Estimates only: a machine-learned model predicted what each named method would give, and no value below is a calculation or measurement. Some random noise has been added.

The estimated r2SCAN+rVV10 data give the separation energy per unit area (after relaxation, impurity kept on the side that minimizes the energy) for Ag(001)/CoSi2(111) (fluorite structure) with 1/4 ML of H between film and substrate (remark: this method has passed no lab check, and failed one on pairs that react) as 2.0 J/m².
Going by estimated r2SCAN, the segregation energy (final minus initial energy as the dopant leaves the semiconductor interior for the best interface site) for an interface between CuGa2 and Ge(110) containing Zn on the Ge sublattice (remark: an idealized interface) should be -0.3 eV.
For an extra vanadium atom between lattice sites held at a complex of one vacancy and two Zn on adjoining lattice sites in Si, the trapping energy (energy released when the neutral cluster binds one more neutral interstitial) at the estimated HSE06 level of theory is 2.2 eV.
With estimated r2SCAN+rVV10, the relaxed interfacial work of separation for a layer of Cu(111) on a substrate of corundum-type In2O3(01-12) with a sheet density of 1.0e15 Mn atoms per cm² sandwiched between them (remark: this method failed a lab check: a work of adhesion's change between two substrates) is 2.2 J/m².
For a system consisting of Li at an interstitial site paired with Te on the O sublattice at nearest-neighbour distance in β-Ga2O3 (remark: all defects neutral), the estimated HSE06 pair binding energy is -0.4 eV.
Using estimated r2SCAN+rVV10, we find that the relaxed adhesion energy (work per area to split the interface, minimized over which surface keeps the impurity) for the Rh(001)/baddeleyite-type HfO2(-111) boundary decorated with 9.2e14 atoms/cm² of Ti (remark: this method failed a lab check: a work of adhesion's change between two substrates) is 2.5 J/m².
The predicted energy of segregation (dopant at the optimal interface site minus dopant in the semiconductor) for the HfW2/Si(110) interface with substitutional Ge on the Si site (remark: an idealized interface), using estimated r2SCAN, is -0.1 eV.
Question: For SiGe, ordered as zinc blende (the real alloy is random) containing Pt at a site normally held by Si and Cr substituting for Si as nearest neighbours, what is the neutral complex binding energy in estimated HSE06? Answer: about 0.47 eV.
